# Surrogate-model predictions for real and hypothetical materials

At the ML-GGA-PBEsol level, BaAg2Au in R3m, No. 160 shows an elastic shear modulus of 19 GPa.
According to ML-r²SCAN, Ba4MgRh3O12 in Im-3m, No. 229 has an elastic shear modulus of 78 GPa.